Y4Au3Pt [Pmm2]
functional: ML-DFT (r2SCAN)
reflectance at 633 nm: 60.0 %

Ta7S12 [Pnnm, #58]
functional: ML-r²SCAN+rVV10
reflectance at 633 nm: 36.0 %

GaPdLiSc [P3m1, #156]
functional: ML-DFT (r2SCAN)
reflectance at 633 nm: 48.9 %

Pt2LaSc2 [P-3m1, #164]
functional: ML-DFT (r2SCAN)
reflectance at 633 nm: 56.0 %